Task: estimate the ML-r2SCAN result for the (110) surface of tetragonal Ti5Se4 in I4/m, tetragonal.
Answer: specific surface energy 0.55 J/m²

Q: What does ML-r2SCAN give for the (211) surface of tetragonal NiHgSn2 in P4/mmm, tetragonal?
A: The specific surface energy is 0.37 J/m².

Q: What does ML-r2SCAN give for the (10-14) surface of LiBiO3 in R-3?
A: The specific surface energy is 0.73 J/m².

Q: What does ML-r²SCAN+D4 give for the (100) surface of LiHgAg in Pnma?
A: The specific surface energy is 0.70 J/m².

Task: estimate the ML-r2SCAN result for the (100) surface of monoclinic Mn5AgAs2 in P2/c, monoclinic.
Answer: specific surface energy 0.88 J/m²

Q: What does ML-r2SCAN give for the (100) surface of orthorhombic CrCoNi6 in Amm2, orthorhombic?
A: The specific surface energy is 2.37 J/m².

Q: What does ML-r2SCAN give for the (100) surface of Ba16Hf16PN31 in P4?
A: The specific surface energy is 1.00 J/m².

Task: estimate the ML-PBEsol result for the (001) surface of tetragonal Pm2PrSi6Mo6N3 in P4/mmm, tetragonal.
Answer: specific surface energy 1.37 J/m²